Neural-network predictions for possibly hypothetical materials (not simulated directly):

| Compound | Space group | System | Functional | Result |
|---|---|---|---|---|
| Zr4Rh2N | Fd-3m | (111) surface | an ML model of the study of adsorption in HSE06+D4 (starting from r²SCAN's structures) | hydrogen adsorption energy E_ads at the HSE06-D4 level -1.28 eV |
| hexagonal ErPbRh | P-62m | (0001)-oriented surface | ML-RPBE | hydrogen adsorption energy calculated with the RPBE functional -0.54 eV |
| monoclinic AlOY | Cm | (40-1)-oriented surface | ML-DFT-r2SCAN | adsorption energy E_ads of H at the r2SCAN level -0.63 eV |
| triclinic Al27Cd4Zn2 | P1 | (001)-oriented surface | ML-DFT-r2SCAN | ΔE_CH3* (r2SCAN) 0.79 eV |
| InSnSiSb | Pm | (001) surface | an ML model of the study of adsorption in HSE06 (starting from r²SCAN's structures) | HSE06 adsorption energy of OH -0.12 eV |
| monoclinic Mo2SbTe3 | P21/m | (010)-oriented surface | ML-RPBE | ΔE_CO* (RPBE) -0.97 eV |
| monoclinic GaSc4Se2Si3Te2 | Pm | (10-2)-oriented surface | an ML model of the study of adsorption in HSE06 (starting from r²SCAN's structures) | HSE06-calculated fluorine adsorption energy ΔE_F -1.57 eV |
| orthorhombic SeSiTi | Immm | (011)-oriented surface | ML-RPBE | ΔE_COOH* (RPBE) -0.14 eV |